Surrogate-model predictions

rutile SnO2, tin-site arsenic neighboring interstitial vanadium
functional: ML-predicted HSE06
binding energy (positive if they attract) (Fermi level at mid-gap): -0.25 eV

polar orthorhombic HfO2 (Pca2_1), fluorine–lanthanum complex (F_O–La_Hf)
functional: ML-estimated HSE06
binding energy (positive if they attract) (between neutral defects): 5.33 eV

wurtzite AlN (P6_3mc), silicon–tungsten complex (Si_Al–W_Al)
functional: ML-estimated HSE06
binding energy (positive if they attract) (Si_Al(+1) + W_Al(-1) → Si_Al–W_Al(0)): 0.75 eV

rhombohedral perovskite LaAlO3, lutetium–titanium complex (Lu_La–Ti_Al)
functional: surrogate HSE06
binding energy (positive if they attract) (Lu_La(0) + Ti_Al(0) → Lu_La–Ti_Al(0)): 0.07 eV

wurtzite GaN (P63mc), C on N's site next to interstitial O
functional: surrogate HSE06
binding energy (positive if they attract) (C_N(0) + O_i(+1) → C_N–O_i(+1)): 1.97 eV

monoclinic ZrO2 (P21/c), C on Zr's site next to Mg on Zr's site
functional: ML-HSE06
binding energy (positive if they attract) (Fermi level at the host's own trapped hole's level): 0.54 eV

diamond cubic Si (Fd-3m), interstitial N next to interstitial Na
functional: ML-predicted HSE06
binding energy (positive if they attract) (N_i(+1) + Na_i(+1) → N_i–Na_i(+2)): 0.16 eV

cubic GaSb, phosphorus–scandium complex (P_Sb–Sc_Ga)
functional: surrogate HSE06
binding energy (positive if they attract) (P_Sb(0) + Sc_Ga(0) → P_Sb–Sc_Ga(0)): 0.27 eV

diamond-cubic Ge (Fd-3m), Te on Ge's site next to interstitial F
functional: ML-estimated HSE06
binding energy (positive if they attract) (Te_Ge(+2) + F_i(-1) → Te_Ge–F_i(+1)): 0.79 eV

InGaZnO4 (P2/m), K on Zn's site next to Zr on Ga's site, an ordered alloy
functional: ML-HSE06
binding energy (positive if they attract) (Fermi level at the valence band's top): -0.03 eV

monoclinic Ga2O3, potassium–lithium complex (K_i–Li_i)
functional: ML-predicted HSE06
binding energy (positive if they attract) (K_i(+1) + Li_i(+1) → K_i–Li_i(+2)): -0.19 eV

4H-SiC (P6_3mc), vacancy–sodium complex (V_C–Na_i)
functional: ML-HSE06
binding energy (positive if they attract) (v_C(-1) + Na_i(+1) → v_C–Na_i(0)): 1.9 eV

corundum (Al2O3), beryllium–molybdenum complex (Be_Al–Mo_Al)
functional: estimated HSE06
binding energy (positive if they attract) (Be_Al(-1) + Mo_Al(0) → Be_Al–Mo_Al(-1)): 0.24 eV

c-In2O3, fluorine–manganese complex (F_i–Mn_i)
functional: surrogate HSE06
binding energy (positive if they attract) (F_i(0) + Mn_i(+3) → F_i–Mn_i(+3)): 1.07 eV

HfSiO4 (I41/amd), Be on Hf's site next to Ge on Hf's site
functional: estimated HSE06
binding energy (positive if they attract) (Be_Hf(-2) + Ge_Hf(0) → Be_Hf–Ge_Hf(-2)): 0.28 eV

zinc-blende GaAs, iron–sulfur complex (Fe_Ga–S_As)
functional: estimated HSE06
binding energy (positive if they attract) (between neutral defects): 1.54 eV

alpha-quartz SiO2 (P3221), interstitial Cu next to interstitial Cu
functional: ML-predicted HSE06
binding energy (positive if they attract) (Fermi level at the conduction band's bottom): 0.05 eV

wurtzite BeO (P6_3mc), lithium–strontium complex (Li_Be–Sr_Be)
functional: ML-predicted HSE06
binding energy (positive if they attract) (Li_Be(-1) + Sr_Be(-2) → Li_Be–Sr_Be(-3)): -0.56 eV

ordered Hf0.5Zr0.5O2 (Pc), indium–phosphorus complex (In_Hf–P_Zr), ordered mixed crystal
functional: surrogate HSE06
binding energy (positive if they attract) (Fermi level at the conduction band's bottom): -0.1 eV

ZrSiO4 (I4_1/amd), silver–lithium complex (Ag_Si–Li_Si)
functional: ML-HSE06
binding energy (positive if they attract) (Ag_Si(+1) + Li_Si(+1) → Ag_Si–Li_Si(+2)): 1.12 eV

cubic Sc2O3 (Ia-3), beryllium–oxygen complex (Be_i–O_i)
functional: surrogate HSE06
binding energy (positive if they attract) (Be_i(+2) + O_i(+1) → Be_i–O_i(+3)): -0.48 eV

rock-salt MgO, bromine–lithium complex (Br_O–Li_i)
functional: ML-HSE06
binding energy (positive if they attract) (Fermi level at the valence band's top): -0.48 eV

wurtzite ZnO, yttrium–nickel complex (Y_Zn–Ni_i)
functional: ML-estimated HSE06
binding energy (positive if they attract) (between neutral defects): 0.11 eV

2H-MoS2 (P6_3/mmc), interstitial oxygen neighboring interstitial vanadium
functional: ML-predicted HSE06
binding energy (positive if they attract) (Fermi level at mid-gap): 0.26 eV